At the ML-r²SCAN level, a neutral La vacancy in La6Ge2SiSe3 [C2/m] (La-rich chemical potentials) shows an energy of formation of 5.13 eV. According to ML-r²SCAN, a neutral Sn vacancy in SnGe2Si [Pc] (Sn-rich chemical potentials) has an energy of formation of 2.75 eV.